# Predictions of a model fitted to DFT for possibly hypothetical materials (not calculations)

At the ML-HSE06 hybrid DFT level, Ga on Mg's site in MgCd3Se4 [P-43m] (remark: further charges may be stable) shows an E(+1/0) - E_VBM of 2.05 eV.